Surrogate-model predictions for materials that may not exist:

We ran ML-r2SCAN+U+rVV10 on Tl2GeCl3F (P-1, #2) and found that its electron effective mass is 0.6 electron masses. We ran ML-r2SCAN+rVV10 on AgNaPH (P3m1, #156) and found that its electron effective mass is 0.21 electron masses. We ran ML-r2SCAN+U on Cs2CrIF6 (I4/mmm, #139) and found that its electron effective mass is 6 electron masses. We ran ML-r2SCAN+U on K2NiCl2Br2 (C2/m) and found that its electron effective mass is 6 electron masses. We ran ML-r2SCAN+rVV10 on Ca3SbP (P2_1/c, #14) and found that its electron effective mass is 0.8 electron masses. We ran ML-r2SCAN on TlInH2Se4 (P1, #1) and found that its electron effective mass is 0.3 electron masses. We ran ML-r2SCAN+U on V3CdAsO8 (Aea2, #41) and found that its electron effective mass is 8 electron masses. When AgCu3O4 (P4_2/m, #84) is calculated with ML-r2SCAN, the electron effective mass is 2.2 electron masses.